Estimated by a model fitted to DFT

Crystal; Theory; Remark; Work of separation [J m-2]
P63/mmc Cr2AlC(0001) on I-42d ZnSnSb2(110); estimated r²SCAN+rVV10; this method failed a lab check: work of separation; 2.74
film of TiTe2 (0001) (P-3m1) on AlF3 (0001) (R-3c); estimated r²SCAN+rVV10; this method failed a lab check: work of separation; 0.15
P63mc CdSe(11-20) on I-43d Sc4C3(100); estimated r²SCAN+rVV10; -; 1.56
film of ScAs (100) (Fm-3m) on ZnSnP2 (100) (I-42d); estimated r²SCAN+rVV10; this method failed a lab check: work of separation; 0.66
film of MgB2 (10-10) (P6/mmm) on VP (10-10) (P6_3/mmc); estimated r²SCAN+rVV10; -; 2.85
film of TiO2 (101) (I4_1/amd) on CsAuCl3 (112) (I4/mmm); estimated r²SCAN+rVV10; -; 0.29
film of PtSe2 (0001) (P-3m1) on ZnS (0001)B (P6_3mc); estimated r²SCAN+rVV10; this method failed a lab check: work of separation; 0.31
film of MnAs (10-11) (P6_3/mmc) on La2O2S (0001) (P-3m1); estimated r²SCAN+rVV10; this method failed a lab check: work of separation; 1.04